- Cl$_{2}$HfI (Pmmn): ML-HSE06 predicted band gap 0.56 eV
- SrGe on ZnTe(001): ML-r2SCAN with HSE06 band edges (remark: this method failed a lab check) electron barrier 0.63 eV
- PtRb$_{6}$Sn (Amm2), (013) facet: ML-r2SCAN surface energy 0.11 J/m²
- NaAlSeS (Cc), Se migration by the interstitial mechanism, charge: 2, path: the easiest: ML-r2SCAN+rVV10 on a learned potential's paths migration barrier 0.34 eV